Surrogate-model predictions for known or invented materials (not calculations)

When triclinic Ba16SrCa2La3Al2 in P-1, No. 2 is calculated with ML-r2SCAN meta-GGA, the reflectance at 650 nm is 58.3 %.

We ran ML-r2SCAN meta-GGA on triclinic Sr4Yb2Mg4V2B6O25 in P-1, No. 2 (calculated at 300 K) and found that its heat-capacity-weighted anharmonic linewidth (% of frequency) is 2.19.